We used a machine-learned model to estimate what the named method would give for every value below; these are not calculations or measurements. Some random noise has been added.

The value we adopt for the ML-predicted HSE06 binding energy of a single Te atom replacing O next to Ca occupying one Zn site in InGaZnO4 (remark: all defects neutral) is 0.29 eV.
For the nearest-neighbour configuration of a single O interstitial and an interstitial Hf atom in SiC (F-43m) (remark: all defects neutral), ML-predicted HSE06 gives the binding energy as 2.30 eV.
This section concerns the F-on-Se substitution immediately neighbouring the Ta_i defect in ZnSe (F-43m), whose neutral-state binding energy in ML-predicted HSE06 is 1.7 eV.
Estimated neutral-pair binding energy (positive when the pair is more stable than its separate neutral parts) for the nearest-neighbour configuration of Br at a site normally held by O and H substituting for O in TiO2 (I41/amd) (ML-predicted HSE06): 2.0 eV.
Using ML-predicted HSE06, we find that the neutral-pair binding energy (positive when the pair is more stable than its separate neutral parts) for Cr at an interstitial site and one Al atom in an interstitial position on neighbouring sites in AlAs is 0.78 eV.
The predicted binding energy (separated minus paired, all defects neutral) for the B-on-Be substitution in the first coordination shell of interstitial Fe in BeO (P63mc), using ML-predicted HSE06, is 0.29 eV.
ML-predicted HSE06 puts the binding energy (cost of moving the two defects far apart, all species neutral) for the 1NN complex of Fe on the Ti sublattice with the C interstitial in tetragonal SrTiO3 at 2.28 eV.
For Mg on the Ga sublattice directly beside interstitial S in zinc-blende GaSb (remark: all defects neutral), the defect-defect binding energy expected from ML-predicted HSE06 is about 0.6 eV.
The binding energy (cost of moving the two defects far apart, all species neutral) for the Fe interstitial directly beside Ni on the Zr sublattice in ZrO2, according to ML-predicted HSE06, is 5.7 eV.
